Machine-learned estimates follow: all values approximate what the named method would give, and none is a calculation or measurement. Some random noise has been added.

In the ML-estimated HSE06 description of the nearest-neighbour pair of the Mn interstitial and the Li-on-Si substitution in Si, the pair binding energy (energy of the isolated neutral defects minus that of the neutral pair) is 2.7 eV.
The ML-estimated HSE06 value of the binding energy (drop in energy from two distant neutral defects to one neutral pair) for a complex of interstitial O and one vanadium atom in place of a host Zn atom at nearest-neighbour separation in wurtzite ZnO is about 3.6 eV.
Applied to vanadium occupying one Hf site and interstitial H on neighbouring sites in hafnon, HfSiO4, ML-estimated HSE06 gives the neutral-pair binding energy as about 2.09 eV.
The interface segregation energy (lowest-energy interface site minus semiconductor bulk site) for one Ni atom in an interstitial position at the interface of Si(001) with an overlayer of amorphous Y0.8Sr0.2O1.4 (remark: an idealized interface; a learned potential made the glass), according to ML-estimated r2SCAN, is about -0.4 eV.
Property: pair binding energy; system: an interstitial vanadium atom and a single Ta atom replacing Ge in adjacent positions in the germanium lattice (remark: all defects neutral); ML-estimated HSE06 value: 1.56 eV.
For a single Pd interstitial adjacent to substitutional Fe on the Ge site in germanium, we find the ML-estimated HSE06 pair stabilization energy (energy saved by combining two neutral defects into a neutral complex) to be 1.3 eV.
As for Au occupying one B site and an extra Mn atom between lattice sites on neighbouring sites in cubic BN, the pairing energy (isolated neutral defects minus neutral pair, positive if bound) with ML-estimated HSE06 comes out at 3.8 eV.
The ML-estimated HSE06 result for the neutral-pair binding energy (positive when the pair is more stable than its separate neutral parts) of the first-neighbour pair formed by substitutional P and Hf at an interstitial site in Si is 0.34 eV.
ML-estimated r2SCAN+rVV10 puts the separation energy per unit area (after relaxation, impurity kept on the side that minimizes the energy) for Ag(001) on β-gallia-type Ga2O3(100) with Cl at an areal density of 2.8 nm^-2 trapped beneath the film (remark: this method failed a lab check: a work of adhesion's change between two substrates) at 0.4 J/m².
The ML-estimated HSE06 interstitial trapping energy for the defect in Ge (Fd-3m) made by adding the vanadium interstitial to a vacant site bordered by two Zn in substitutional positions (remark: all defects neutral) is 2.6 eV.
The ML-estimated HSE06 defect-defect binding energy for substitutional Nb on the Si site next to Ni occupying one Si site in Si (Fd-3m) (remark: all defects neutral) is about 2.18 eV.
The ML-estimated HSE06 functional places the defect-pair binding energy (all species neutral, positive for attraction) for N occupying one Ge site adjacent to an interstitial Pd atom in SiGe at 1.5 eV.
Density functional theory with ML-estimated HSE06 puts the pair binding energy (neutral charge states, negative if unbound) for a defect pair in SiGe, ordered as zinc blende (the real alloy is random) with Hf at an interstitial site next to an extra Mn atom between lattice sites at 1.13 eV.
ML-estimated r2SCAN puts the interfacial segregation energy (energy at the preferred interface site, taking the semiconductor interior as zero) for the Hf3Ge2/Si(001) heterointerface hosting substitutional Zn on the Si site (remark: an idealized interface) at -2.20 eV.
For the segregation energy per dopant atom of an extra Li atom between lattice sites at the interface of HfZn2 on Si(001) (remark: an idealized interface), ML-estimated r2SCAN yields -0.52 eV.
In the case of Ir(111) bonded to Al-ended Ti3AlC2(0001) (312 MAX structure) with O at a coverage of 0.89 ML in between (remark: this method has passed no lab check, and failed one on pairs that react), the relaxed interfacial work of separation from ML-estimated r2SCAN+rVV10 is 3.5 J/m2.
Our ML-estimated HSE06 estimate of the attachment energy (one extra neutral interstitial joining a neutral cluster, positive if bound) for W at an interstitial site held at a cluster of two Mg substituted next to a vacancy in silicon is 2.7 eV.
